{"compound": "KRb2Ti3Co3Se9", "space_group": "P2", "method": "ML-r²SCAN, quasi-harmonic to first order", "average linear CTE at 300 K (r2SCAN) [10⁻⁶/K]": 18.4}
{"compound": "α-titanium aluminium carbide 312", "method": "ML-r²SCAN, quasi-harmonic to first order", "average linear CTE at 300 K (r2SCAN) [10⁻⁶/K]": 6.6}
{"compound": "Ag3CsGa4O4Te4", "space_group": "#2", "method": "ML-GW (G₀W₀@r²SCAN)", "estimated band-gap energy [eV]": 2.12}
{"compound": "Ga0.3125Al0.6875As/AlSb0.375As0.625 interface, pseudomorphic on GaAs(001)", "method": "ML-HSE06 with spin–orbit coupling", "remark": "this method failed a lab check", "barrier height for electrons going from the first layer to the second layer [eV]": -0.22}
{"compound": "N3O4Ti2V5(01-12)", "space_group": "#166", "method": "ML-DFT (r2SCAN)", "surface formation energy [J/m2]": 1.59}
{"compound": "La5Y5Cu12", "space_group": "Cmmm", "system": "neutral Y vacancy, Y-rich", "method": "ML-DFT (r2SCAN)", "formation energy [eV]": 2.00}
{"compound": "Co3BiF8", "space_group": "R-3m", "method": "ML-hybrid DFT (HSE06)", "estimated band-gap energy [eV]": 4.27}
{"compound": "Fe3GaNi11Si3(1 1 2)", "space_group": "#12", "method": "ML-DFT (r2SCAN)", "work function [eV]": 4.85}
{"compound": "I4/mcm Ni2B(101) on Cmme Pb2OClF(010)", "method": "ML-r²SCAN+rVV10", "remark": "this method failed a lab check", "interface separation energy [J/m2]": 0.82}
{"compound": "AgClI4K4", "space_group": "#24", "method": "ML-HSEsol", "ε(0)": 5.62}
{"compound": "a-(HfO2)0.795(Ga2O3)0.205", "method": "ML-DFT (r2SCAN)", "remark": "a learned potential made the glass", "dielectric constant κ (static)": 16.5}
{"compound": "F-43m CuCl(110) on Fd-3m Ge(100)", "method": "ML-r²SCAN+rVV10", "remark": "this method failed a lab check", "interface separation energy [J/m2]": 0.83}
{"compound": "Ge4As2Te7 (0001) (R-3m) grown on BaAl2Te4 (100) (P4/nbm)", "method": "ML-r²SCAN+rVV10 with HSE06 band edges", "barrier height for holes going from the film to the substrate [eV]": 1.36}
{"compound": "Cd (0001) on wurtzite-structured ZnO (11−20)", "method": "ML-r²SCAN+rVV10 with HSE06 band edges", "Schottky barrier to the conduction band [eV]": 0.00}
{"compound": "Pt2Sn3Zr", "space_group": "#224", "method": "ML-PBEsol with spin–orbit coupling", "room-temperature resistivity [micro-ohm cm]": 44.4}
{"compound": "RbAl3Ge6BiAs3", "space_group": "P63/mmc", "method": "ML-r²SCAN+rVV10", "K_0 [GPa]": 54}
{"compound": "Si0.15625Ge0.84375/In0.0625Al0.9375As on Si0.5Ge0.5(001)", "method": "ML-HSE06 with spin–orbit coupling", "remark": "this method failed a lab check", "barrier height for electrons going from the first layer to the second layer [eV]": -0.13}
{"compound": "O4PoSe(1 1 0)", "space_group": "#26", "system": "from the bulk band edges", "method": "ML-DFT (r2SCAN)", "ionisation energy [eV]": 6.85}
{"compound": "Nb2Sb4Ti(1 3 1)", "space_group": "#12", "method": "ML-DFT (r2SCAN)", "work function [eV]": 4.51}
{"compound": "RuZnSn4", "space_group": "I4/mcm", "method": "ML-DFT (r2SCAN)", "estimated band-gap energy [eV]": 0.00}
{"compound": "AlPr3Si2", "space_group": "#63", "method": "ML-r²SCAN+rVV10", "shear modulus [GPa]": 45.9}
{"compound": "BrO4SbSn2", "space_group": "#11", "system": "temp. 300 K", "method": "ML-r²SCAN+U", "isotopically pure lattice thermal conductivity [W/(m K)]": 1.79}
{"compound": "Ag9B11Nb4Ti9Zn3", "space_group": "#6", "method": "ML-DFT (r2SCAN)", "formation energy [eV atom⁻¹]": -0.51}
{"compound": "Rb3VSe4", "space_group": "I-43m", "system": "(100) surface, from the bulk band edges", "method": "ML-r²SCAN+rVV10", "ionisation energy [eV]": 4.88}
{"compound": "Al4Li9(2 0 1)", "space_group": "#12", "method": "ML-RPBE", "ΔE_OH* (RPBE) [eV]": -1.81}
{"compound": "P2/c GdTaO4(001) on P63mc CdSe(10-10)", "method": "ML-r²SCAN+rVV10 with HSE06 band edges", "remark": "4f levels left out", "barrier height for holes going from the film to the substrate [eV]": -2.49}
{"compound": "LaMg2Ni", "space_group": "#63", "method": "ML-r²SCAN+rVV10", "estimated band-gap energy [eV]": 0.00}
{"compound": "ferrous telluride (FeTe)", "space_group": "#62", "system": "(1 0 0) face", "method": "ML-RPBE", "hydrogen adsorption energy calculated with the RPBE functional [eV]": 0.47}
{"compound": "BaIn2O15Rh2Te4", "space_group": "#139", "method": "ML-DFT (r2SCAN)", "electron band mass [m_e]": 1.04}
{"compound": "monolayer PbI2 supported on NiAl (110)", "method": "ML-r²SCAN+rVV10 with HSE06 band edges", "remark": "this method failed a lab check", "Schottky barrier to the conduction band [eV]": 0.47}
{"compound": "monolayer WSi2N4 supported on TiC (100)", "method": "ML-r²SCAN+rVV10 with HSE06 band edges", "remark": "this method failed a lab check", "Schottky barrier to the conduction band [eV]": 1.39}
{"compound": "Li2Se3Zr", "space_group": "#74", "method": "an ML model of an optimally tuned hybrid with spin-orbit coupling", "estimated band-gap energy [eV]": 1.59}